Surrogate-model predictions

Task: estimate the surrogate r2SCAN+rVV10 result for Cmc21 Ge2ON2(010) on P63mc AlN(10-10).
Answer: work of separation 3.87 J/m²

Task: estimate the surrogate r2SCAN+rVV10 result for Sn2S3(001) [Pnma] on top of CaCd2As2(0001) [P-3m1].
Answer: work of separation 0.4 J/m²

Task: estimate the surrogate r2SCAN+rVV10 result for HfO2(011) [Pbca] on top of CdP2(110) [Pna2_1].
Answer: work of separation 1.19 J/m²

Q: What does surrogate r2SCAN+rVV10 give for ZrRh3(110) [Pm-3m] on top of SiTe2(10-10) [P-3m1]?
A: The work of separation is 3.34 J/m².

Task: estimate the surrogate r2SCAN+rVV10 result for Gd2BiO2(001) [I4/mmm] on top of BaTe(100) [Fm-3m] (remark: this method failed a lab check: work of separation).
Answer: work of separation 0.99 J/m²

Task: estimate the surrogate r2SCAN+rVV10 result for Ta2Se3(10-1) [P2_1/m] on top of CuBr(110) [F-43m] (remark: this method failed a lab check: work of separation).
Answer: work of separation 0.29 J/m²

Task: estimate the surrogate r2SCAN+rVV10 result for Im-3m Mo(110) on Pnma TiSi(001).
Answer: work of separation 3.95 J/m²

Task: estimate the surrogate r2SCAN+rVV10 result for R-3m Bi(01-15) on R-3m YOF(01-12) (remark: this method failed a lab check: work of separation).
Answer: work of separation 0.3 J/m²

Task: estimate the surrogate r2SCAN+rVV10 result for SrNbO3(010) [Pnma] on top of PtP2(100) [Pa-3] (remark: this method failed a lab check: work of separation).
Answer: work of separation 2.25 J/m²

Task: estimate the surrogate r2SCAN+rVV10 result for BaSiN2(010) [Cmce] on top of Pb2O3(100) [P2_1/c].
Answer: work of separation 0.87 J/m²

Task: estimate the surrogate r2SCAN+rVV10 result for ZrRu(110) [Pm-3m] on top of AuSn(10-11) [P6_3/mmc].
Answer: work of separation 2.87 J/m²

Task: estimate the surrogate r2SCAN+rVV10 result for Sr2GeSe4(010) [Ama2] on top of Cu2ZnGeS4(110) [I-42m].
Answer: work of separation 0.96 J/m²

Q: What does surrogate r2SCAN+rVV10 give for In4Se3(010) [Pnnm] on top of KTaO3(100) [Pm-3m]?
A: The work of separation is 0.31 J/m².

Q: What does surrogate r2SCAN+rVV10 give for Hf(10-11) [P6_3/mmc] on top of SrPd2(110) [Fd-3m]?
A: The work of separation is 3.5 J/m².

Task: estimate the surrogate r2SCAN+rVV10 result for TiAlN2(001) [P4/mmm] [rock salt (100)] on top of Bi(0001) [R-3m].
Answer: work of separation 0.99 J/m²

Task: estimate the surrogate r2SCAN+rVV10 result for FeNi3(111) [Pm-3m] on top of HfSi2(010) [Cmcm].
Answer: work of separation 4.73 J/m²

Task: estimate the surrogate r2SCAN+rVV10 result for Fm-3m Cu(110) on P63/mmc C(0001).
Answer: work of separation 0.54 J/m²

Task: estimate the surrogate r2SCAN+rVV10 result for ScSi(111) [Cmcm] on top of LuMg(110) [Pm-3m].
Answer: work of separation 2.14 J/m²

Q: What does surrogate r2SCAN+rVV10 give for ZrSi2(001) [Cmcm] on top of CaCN2(01-12) [R-3m] (remark: this method failed a lab check: work of separation)?
A: The work of separation is 0.89 J/m².

Task: estimate the surrogate r2SCAN+rVV10 result for Sb(0001) [R-3m] on top of NiSi2(111) [Fm-3m].
Answer: work of separation 0.65 J/m²

Task: estimate the surrogate r2SCAN+rVV10 result for Nb5Ge3(110) [I4/mcm] on top of YAg(110) [Pm-3m].
Answer: work of separation 2.81 J/m²

Q: What does surrogate r2SCAN+rVV10 give for Y2C(0001) [R-3m] on top of MoO3(100) [Pnma] (remark: this method failed a lab check: work of separation)?
A: The work of separation is 4.13 J/m².

Task: estimate the surrogate r2SCAN+rVV10 result for Fm-3m BaTe(100) on P-421m BaS3(001).
Answer: work of separation 0.36 J/m²

Q: What does surrogate r2SCAN+rVV10 give for P3121 IrGe4(0001) on Fd-3m SrPd2(111)?
A: The work of separation is 2.5 J/m².

Task: estimate the surrogate r2SCAN+rVV10 result for the Pd(111)/ThO2(110) (fluorite structure) interface (remark: this method failed a lab check: a work of adhesion's change between two substrates).
Answer: work of separation 1.38 J/m²

Q: What does surrogate r2SCAN+rVV10 give for In(101) [I4/mmm] on top of LaSeF(0001) [P6_3/mmc] (remark: this method failed a lab check: work of separation)?
A: The work of separation is 0.55 J/m².

Q: What does surrogate r2SCAN+rVV10 give for I-42d AgGaSe2(101) on P21 Te2O5(001)?
A: The work of separation is 0.87 J/m².

Q: What does surrogate r2SCAN+rVV10 give for ZrIr3(110) [Pm-3m] on top of Ba3SnO(100) [Pm-3m]?
A: The work of separation is 2.89 J/m².

Task: estimate the surrogate r2SCAN+rVV10 result for Mo5Ge3(110) [I4/mcm] on top of NaI(100) [Fm-3m] (remark: this method failed a lab check: work of separation).
Answer: work of separation 0.67 J/m²

Q: What does surrogate r2SCAN+rVV10 give for SnF4(001) [I4/mmm] on top of AgGaS2(101) [I-42d]?
A: The work of separation is 0.25 J/m².

Task: estimate the surrogate r2SCAN+rVV10 result for BaSe3(100) [P-42_1m] on top of RbTbS2(0001) [R-3m].
Answer: work of separation 0.43 J/m²

Task: estimate the surrogate r2SCAN+rVV10 result for LuRh2(100) [Fd-3m] on top of K(110) [Im-3m].
Answer: work of separation 1.24 J/m²